Q: What does ML-r2SCAN+rVV10 with HSE06 band edges give for GaAs(100) (F-43m) grown on Si(100) (Fd-3m)?
A: The barrier height for holes going from GaAs to Si is 0.06 eV.

Q: What does ML-r²SCAN give for the (10-1) Rh2SbTe3 surface (space group Pm)?
A: The E_surf is 0.59 J/m².

Task: estimate the ML-r2SCAN+rVV10 result for C10H12N2O (space group P-1).
Answer: hole eff. mass 7.3 m_0

Task: estimate the ML-r2SCAN with hybrid band edges result for the Pr0.7Ta0.3Se1.8/GaN insulator-semiconductor interface (remark: a learned potential made the glass; this method failed a lab check; 4f levels left out).
Answer: conduction-edge offset (Pr0.7Ta0.3Se1.8 relative to GaN) 0.86 eV